Estimates for ideal, clean interfaces

| compound | theory | ideal work of separation [J m⁻²] |
|---|---|---|
| RuAl(100) [Pm-3m]/ZrS(001) [P4/nmm] junction | ML-predicted r2SCAN+rVV10 | 3.21 |
| Ti3Al(10-10) [P6_3/mmc]/Tl(10-11) [P6_3/mmc] junction | ML-predicted r2SCAN+rVV10 | 2.05 |
| Ta2N(10-10) [P-31m]/Al(111) [Fm-3m] junction | ML-predicted r2SCAN+rVV10 | 3.14 |
| Fm-3m Rb2Te(110) on R-3m RbHoO2(0001) | ML-predicted r2SCAN+rVV10 | 0.18 |
| K3AuO(110) [Pm-3m]/BaZrO3(110) [Pm-3m] junction | ML-predicted r2SCAN+rVV10 | 0.62 |
| LiPd(0001) [P-6m2]/YB2(11-20) [P6/mmm] junction | ML-predicted r2SCAN+rVV10 | 3.1 |
| SiO2(01-11) [P3_221]/Rb2O(100) [Fm-3m] junction | ML-predicted r2SCAN+rVV10 | 0.86 |
| La(110) [Fm-3m]/NbN(100) [Fm-3m] junction | ML-predicted r2SCAN+rVV10 | 2.35 |